# Properties predicted by machine learning for materials that may not exist (not first-principles results)

According to ML-r2SCAN+U, RbFe(CO3)2 [R3] has a shear modulus μ of 23.7 GPa.
According to ML-r2SCAN, Be3(AsO4)2·2H2O [C2/c, monoclinic] (remark: without LO-TO splitting) has an ω_max(Γ) of 3727 1/cm.
According to ML-r2SCAN+rVV10 with HSE06 band edges, monolayer antimonene on Cu(110) (remark: this method failed a lab check) has an n-SBH of 0.67 eV.
According to ML-r2SCAN, Gd3YSc4O12 [Pm, monoclinic] has a high-frequency dielectric constant of 4.46.
According to ML-r2SCAN+rVV10, SbTe2AsO7 [R-3m] has a formation enthalpy of -1.07 eV per atom.
At the ML-r2SCAN level, Cu2Pd2Ga [C2/c, monoclinic] shows an intraband plasma frequency of 5.90 eV.
At the ML-r2SCAN+rVV10 level, Th(100)/CaBr2(100) (remark: this method failed a lab check) shows a work of separation of 0.57 J/m2.
At the ML-r2SCAN+rVV10 level, KNaSrCl4 [P-1] shows an electron effective mass of 0.47 mₑ.